Compound & Functional & Remark & Work of separation [J/m²] \\
\hline
TiAl(101) bonded to CaMoO4(001) & ML-r2SCAN+rVV10 & this method failed a lab check & 1.8 \\
Bi(0001) bonded to Ta2Si(101) & ML-r2SCAN+rVV10 & this method failed a lab check & 1.7 \\
Y(0001) on SrO-ended SrTiO3(001) (cubic perovskite structure) & ML-r2SCAN+rVV10 & this method failed a lab check & 1.6 \\
Fe(110) on IrO2(110) (rutile structure) & ML-r2SCAN+rVV10 & this method failed a lab check & 3.6 \\
Au(111) bonded to N-terminated Ti3AlN(001) & ML-r2SCAN+rVV10 & this method failed a lab check & 2.6 \\
CuAu(101) bonded to rutile-structured SiO2(100) & ML-r2SCAN+rVV10 & this method failed a lab check & 0.4 \\
Ga(010) on Sr-ended SrHfO3(010) (orthorhombic perovskite structure) & ML-r2SCAN+rVV10 & this method failed a lab check & 1.0 \\
Rh(111) bonded to La2SiO5(100) & ML-r2SCAN+rVV10 & this method failed a lab check & 1.2 \\
Ni(111) bonded to Al-terminated Ti3AlC2(0001) & ML-r2SCAN+rVV10 & this method failed a lab check & 4.2 \\
Cr(110) on Ni2Si(100) (Co2Si structure) & ML-r2SCAN+rVV10 & this method failed a lab check & 4.1 \\
Nb(110) bonded to Si-terminated W5Si3(110) & ML-r2SCAN+rVV10 & this method failed a lab check & 4.2 \\
Fe(110) bonded to TiO2-terminated BaTiO3(001) & ML-r2SCAN+rVV10 & this method failed a lab check & 2.2 \\